Task: estimate the ML-r²SCAN result for EuY₃B₆P₄O₂₅ (space group P4/mmm).
Answer: estimated bandgap energy 0.46 eV

Task: estimate the ML-r²SCAN result for Ce₂Ni₄Ga₃ (space group Cmce).
Answer: incompressibility 113 GPa

Task: estimate the ML-HSE06 + SOC result for In0.4375Ga0.5625As0.1875P0.8125/AlAs0.9375Sb0.0625 on GaAs(001) (remark: this method failed a lab check).
Answer: CBO (second layer relative to the first layer) 0.00 eV

Task: estimate the ML-r²SCAN result for Cd₆PtO₈ (space group Fm3̄m) (for T = 300 K).
Answer: κ_lat without phonon-isotope scattering 5.4 W m-1 K-1

Task: estimate the ML-r²SCAN result for Yb₂In₈MoPd₅Pt₃ (space group Cmcm).
Answer: Drude plasma frequency 3.06 eV

Task: estimate the ML-HSE06 result for Ra₃SrN₂Cl₂ (space group Cm).
Answer: estimated bandgap energy 1.96 eV

Q: What does ML-r²SCAN give for amorphous Al₀.₆₈Sc₀.₃₂O₁.₅ (remark: a learned potential made the glass)?
A: The DC dielectric constant is 11.9.

Task: estimate the ML-HSE06 + SOC result for the InAs–In₀.₇₅Al₀.₂₅As₀.₉₃₇₅P₀.₀₆₂₅ heterointerface on a (001) InAs₀.₄₃₇₅P₀.₅₆₂₅ substrate (remark: this method failed a lab check).
Answer: CBO (second layer relative to the first layer) 0.37 eV

Q: What does ML-r²SCAN give for Ba2SrNbO6 (space group P21/c)?
A: The estimated bandgap energy is 0.00 eV.

Task: estimate the ML model of a learned potential result for amorphous S₃₃Se₅₄Si₁₃.
Answer: density ρ 3.01 g cm⁻³

Q: What does ML-r²SCAN give for the (001) surface of Ta₂Ti₁₀Nb₃Sb₅ (space group C2)?
A: The surface energy is 1.75 J/m^2.

Task: estimate the ML-r²SCAN result for Gd₈KB₇O₂₄ (space group P2₁/c).
Answer: estimated bandgap energy 1.43 eV

Task: estimate the ML-r2SCAN with hybrid band edges result for Si₀.₈Pr₀.₂O₁.₉ on top of GaN (remark: a learned potential made the glass; this method failed a lab check; 4f levels left out).
Answer: conduction band offset (CBO, the insulator relative to the semiconductor) 3.47 eV

Q: What does ML-r²SCAN give for SiPd5Pt6 (space group Immm)?
A: The estimated bandgap energy is 0.00 eV.

Task: estimate the ML-r²SCAN result for the (010) surface of SmCo3P2 (space group Pmmn).
Answer: surface energy 1.71 J/m^2

Q: What does ML-r2SCAN on a learned potential's paths give for vacancy-mediated iron self-diffusion in TiMo₂FeS₂ (space group P6₃/mmc) (path: the easiest)?
A: The diffusion barrier is 1.76 eV.

Q: What does ML-r2SCAN+rVV10 give for the AlSnTe₃ bilayer (remark: this method failed a lab check)?
A: The separation work is 0.269 J/m^2.

Q: What does ML-r2SCAN+rVV10 give for Rh (100) (Fm3̄m) on top of Ba₂ZnAs₂ (110) (Ibam), lattice match 2 (remark: this method failed a lab check)?
A: The interface separation energy is 1.91 J/m^2.

Q: What does ML-r²SCAN give for the (411) surface of Pd8Zn (space group I4/mmm)?
A: The work function is 4.97 eV.

Q: What does ML-HSE06+D3 give for ZnSnS₃ (space group Cmc2₁)?
A: The formation enthalpy is -0.60 eV/atom.

Task: estimate the ML-r2SCAN+rVV10 result for Ag₅S₇ (space group C2/m).
Answer: estimated bandgap energy 0.00 eV

Q: What does ML-HSE06 give for V(U) in YUN₃ (space group P2₁/m) (remark: further charges may be stable)?
A: The ε(-/0) − Ev is 1.49 eV.

Q: What does ML-HSE06 give for SmErLu₇Hf₇Nb₇O₄₅ (space group C2)?
A: The clamped-ion dielectric permittivity ε(∞) is 4.37.

Q: What does ML-r²SCAN give for In₂Ti₆Si₂O(PO₄)₁₂ (space group R3̄)?
A: The κL (avg., isotopically pure, 300 K, r2SCAN-BTE) is 1.60 W m-1 K-1.

Q: What does ML-r²SCAN give for amorphous Pb₀.₃₄Si₀.₃La₀.₂₂Te₀.₁₄O₁.₅₅ (remark: a learned potential made the glass)?
A: The DC dielectric constant is 15.7.

Task: estimate the ML-r2SCAN+rVV10 result for the (111) surface of Li2Ga6Sn11Se19 (space group I-42d).
Answer: surface energy 0.39 J/m^2

Task: estimate the ML-r²SCAN result for HfTiTePtO8 (space group Pm).
Answer: estimated bandgap energy 1.41 eV

Q: What does ML-r2SCAN with HSE06 band edges give for a Pt₂Sn₃/Si (110) Schottky contact, with Ca segregation (remark: this method failed a lab check)?
A: The n-type Schottky barrier height is 0.60 eV.

Task: estimate the ML-r2SCAN+rVV10 result for HfZnSi₂Bi₄ (space group Fd3̄m).
Answer: incompressibility 58 GPa

Task: estimate the ML-r2SCAN+rVV10 result for Cs and Li on each other's sites in Cs2LiSnBr5 (space group Cmc21) (charge: 0).
Answer: total energy change on exchanging the positions of two nearby atoms 1.26 eV

Q: What does ML-r²SCAN give for Ag3Ir (space group Pmmn)?
A: The estimated bandgap energy is 0.00 eV.

Task: estimate the ML-r2SCAN+U result for ZrSc₂Ti₂O₉ (space group P2) (for T = 300 K).
Answer: κ_lat without phonon-isotope scattering 4.5 W m-1 K-1